Estimates, from a fitted model

For each compound: ML-estimated Debye θ [kelvins]; ML-estimated formation enthalpy per atom [eV/atom]
BaGeP is 262, -0.8
TbBi3 is 128, -0.54
Ca₃Rh₄Ge₄ is 280, -0.79
Cr0.4Fe0.6 is 475, 0.03
CsMg3Te3 is 168, -1.1
SrSb₂ is 203, -0.70
NPH₃CO₇ is 323, -1.2
Li₂Co₁₂P₇ is 491, -0.60